Output of a DFT surrogate:

β-In0.25Ga1.75O3/β-Al1.5Ga0.5O3 on β-Ga2O3(010); an ML model of a dielectric-dependent hybrid+SOC (remark: this method failed a lab check); electron barrier from β-In₀.₂₅Ga₁.₇₅O₃ into β-Al₁.₅Ga₀.₅O₃: 1.69 eV
BiGa gate on a-SiO₂; ML-r2SCAN (remark: a learned potential made the glass; this method failed a lab check); effective workfunction Φ_eff: 4.08 eV
ML InSe in contact with Re (0001); ML-r2SCAN+rVV10; work of separation without relaxation: 2.33 J m⁻²
Cs2ZnMgF6 [Fm-3m]; ML-HSE06; estimated VBM–CBM gap: 7.86 eV
rhodium hafnium telluride RhHf₃Te₂ [C2/m, #12], (001) surface plane; ML-r2SCAN+rVV10; work function: 4.44 eV
P₃O₆(AsO₄) [P-4m2, #115]; ML-HSE06; estimated VBM–CBM gap: 5.26 eV
PbHf₀.₇₅Sn₀.₂₅O₃–LaIn₀.₅Lu₀.₅O₃ heterointerface grown on SrZr₀.₅Ti₀.₅O₃(001); an ML model of a dielectric-dependent hybrid+SOC (remark: this method failed a lab check); hole barrier from PbHf₀.₇₅Sn₀.₂₅O₃ into LaIn₀.₅Lu₀.₅O₃: 0.33 eV
ML HfSe₂ in contact with Bi (01-12); ML-r2SCAN+rVV10 with HSE06 band edges (remark: this method failed a lab check); E_c − E_F at the interface: 0.22 eV
lutetium magnesium nickel oxide Lu₆Mg₂NiO₁₅ [C2/m, #12]; ML-r2SCAN+U; estimated VBM–CBM gap: 1.10 eV
Ga-Ca-Rh compound GaCaRh₂ [Pnma, #62]; ML-r2SCAN; modulus of rigidity: 40.8 GPa
Ba2Cu3O5 [Cmmm]; ML-PBEsol+U; optical permittivity ε_opt: 8.0
TaIr₃/AlSb (110); ML-r2SCAN; interface energy E_int: 0.89 J m⁻²
Ti-Ta-Nb compound Ti₅Ta₂Nb₅ [C2/m, #12], Ti and Ta on each other's sites, charge: 0; ML-r2SCAN; energy cost of swapping two nearby atoms: -0.18 eV
magnesium beryllium selenide MgBeSe₂ [I-42d, #122], nickel-on-magnesium substitution, Δμ at the growth limit of lowest defect ΔH_f; ML-r2SCAN with HSE06 band edges (remark: further charges may be stable); defect formation energy at mid-gap: 0.47 eV
AlHPo [Pbca], (001) surface; ML-r2SCAN+rVV10; ionization energy: 5.29 eV
Cs4P2Se9 [C2/c], (310) surface; ML-r2SCAN+rVV10; surface energy σ: 0.24 J m⁻²
C2/m ZnV2O6(10-1) on P4/mmm FePt(101); ML-r2SCAN+rVV10 (remark: this method failed a lab check); interface separation energy: 1.52 J m⁻²
rhombohedral Ba₃V₂O₈ (0001) on a tetragonal AgTcO₄ (001) substrate; ML-r2SCAN+rVV10 (remark: this method failed a lab check); interface separation energy: 0.58 J m⁻²
RbLaO3 [R-3c]; ML-r2SCAN; bulk modulus B: 69 GPa
AlAs0.875Sb0.125/Si0.15625Ge0.84375 on GaAs(001); ML-HSE06+SOC (remark: this method failed a lab check); hole barrier from AlAs₀.₈₇₅Sb₀.₁₂₅ into Si₀.₁₅₆₂₅Ge₀.₈₄₃₇₅: -0.81 eV
melt-quenched amorphous Te₀.₃₄Se₀.₃₃Sb₀.₂₂Si₀.₁₁; ML-r2SCAN with HSE06's shift (remark: a learned potential made the glass; this method failed a lab check); estimated Tauc optical gap: 1.10 eV
Tl3MoF6 [I4/m], F vacancy; ML-HSE06 (remark: further charges may be stable); acceptor ionization energy (0/-1): 2.49 eV
tetragonal ZrO₂ (100) on top of orthorhombic InI (001); ML-r2SCAN+rVV10 with HSE06 band edges; hole barrier from ZrO₂ into InI: -3.16 eV
LaZrBe₂In₆Ga [P4/mmm, #123]; ML-r2SCAN; estimated VBM–CBM gap: 0.00 eV
Ca-Be compound CaBe₁₃ [Pmma, #51]; ML-r2SCAN; ΔE_f: -0.04 eV atom⁻¹
Ti-Zn-Pt-Au compound TiZnPtAu₈ [Cmmm, #65], Zn and Ti on each other's sites, charge: 0; ML-r2SCAN; energy cost of swapping two nearby atoms: 0.29 eV
fcc aluminium, dilute Mo solute; ML-r2SCAN; solution enthalpy referenced to the pure solute element: -0.88 eV
tetragonal Zr₅Te₄ (100) deposited on tetragonal PrSF (001); ML-r2SCAN+rVV10 with HSE06 band edges (remark: this method failed a lab check; 4f levels left out); E_c − E_F at the interface: -0.29 eV
cubic YZn (100) deposited on cubic LiCl (100); ML-r2SCAN+rVV10 with HSE06 band edges (remark: this method failed a lab check); E_c − E_F at the interface: 2.52 eV
BaCuGe [P213], (110) surface; ML-RPBE; adsorption energy of N₂ calculated with the RPBE functional: 0.07 eV
Zr-Rh-Cu compound ZrRh₂Cu [P4/mmm, #123], (100) surface plane; ML-r2SCAN; surface energy σ: 2.32 J m⁻²
Co₂Si₃Sn₂P₃W₂ [Ima2, #46], (411) surface plane; ML-r2SCAN; surface energy σ: 1.36 J m⁻²